A fitted model's guesses for real and hypothetical materials (not simulated directly).

According to ML-r²SCAN+rVV10, glassy Si24Hf5Zr4.3O66.7 (remark: a learned potential made the glass) has a formation energy per atom of -3.14 eV atom⁻¹.

At the ML-r²SCAN+rVV10 level, Al8P6Te3 (01-14) (P3m1) shows an E_vac − E_VBM of 5.30 eV.